Learned estimates of DFT results for possibly hypothetical materials:

ML-HSE06 with spin–orbit coupling run on AlAsSb (Sb fraction 0.6875)/InAsP (P fraction 0.625) heterojunction on InP(110) (remark: this method failed a lab check) finished: CBM of the second layer relative to the first layer = -0.61 eV